These calculated values have been blurred a little, so none is exact.

Approximate DFT-r2SCAN | Be in place of Ge or Si at the interface of Si0.5Ge0.5 on Si(111) (0.65×10¹⁴ per cm²) (remark: the alloy is an ordered stand-in) | segregation energy (from the interior of Si) | about -0.6 eV
If approximate DFT-r2SCAN is used for the Zn–vacancy pair moving on the Ti sublattice in titanium (No. 194, hcp), the resulting migration barrier (within the (0 0 1) plane) is 0.9 eV.
The approximate r2SCAN+rVV10 data give the unrelaxed work of separation for monolayer GeSe on HfTe2 as about 0.30 J/m².
Checked the approximate DFT-r2SCAN migration barrier (in all three dimensions) for Fe_i diffusion in indium phosphide (charge state +2, unpaired electrons: 4) and got 0.9 eV.
Going by approximate DFT-HSE06, the segregation energy (from the interior of Si) for substitutional Ga on Ge or Si sites at the Ge/Si(001) interface (1.69×10¹⁴ per cm²) should be -0.6 eV.
